Estimated by a model fitted to DFT

When the Te_O-V_O pair in charge state +2 in ZrO2 (space group P21/c) (monoclinic) is calculated with surrogate r2SCAN, the migration barrier is 2.7 eV.

When a nearest-neighbor pair of an extra, interstitial Be atom and Si on the Al site in wurtzite AlN is calculated with estimated HSE06 (remark: shallow levels aren't counted), the ε(+3/+1) above the valence band maximum is 3.09 eV.

We ran surrogate HSE06 on a complex of substitutional Mg on the B sublattice and an extra, interstitial K atom in cubic BN and found that its binding energy (positive if they attract) (Fermi level at the conduction band's bottom) is 1.2 eV.

We ran ML-HSE06 on Zr replacing an Al atom beside a Ni atom occupying an Al site in theta-Al2O3 (space group C2/m) (remark: shallow levels aren't counted) and found that its energy of the 0/-1 transition above the valence band top is 5.34 eV.